A fitted model's guesses for possibly hypothetical materials (not first-principles results):

amorphous Al35Hf27Zr22Ta16 oxide was studied in ML-r²SCAN+rVV10 (remark: a learned potential made the glass), where its formation energy per atom equals -3.42 eV atom⁻¹. Within ML-r²SCAN+rVV10, the hexagonal BeO(10$\bar{1}$0)/B2 TmTl(110) interface, fit 2 (remark: this method failed a lab check) is found to have a work of interfacial separation of 1.27 J m⁻². Within ML-r²SCAN, PaBiSrO$_2$ (#107) is found to have a formation energy of -2.71 eV atom⁻¹. Within ML-r²SCAN+rVV10 with HSE06 band edges, ML ZrS$_2$ supported on Tl(0001) (remark: this method failed a lab check) is found to have a barrier height Φ$_{Bn}$ of 0.28 eV. Within ML-r²SCAN+D3, a-Se-Sb (28 at.% Sb, balance Se) (remark: a learned potential made the glass) is found to have a formation energy per atom of -0.08 eV atom⁻¹. Within ML-r²SCAN+rVV10, W$_3$Te$_3$Se$_2$S (#58) is found to have an electron effective mass of 0.53 m₀. Within ML-r²SCAN, the (110) facet of Ga$_2$O$_3$ (gallia) (#56) is found to have a surface energy σ of 1.19 J m⁻². Within ML-HSE06, the (100) facet of Ga$_4$Ra$_3$O$_9$ (#2) (from the bulk band edges) is found to have an ionization potential of 5.58 eV.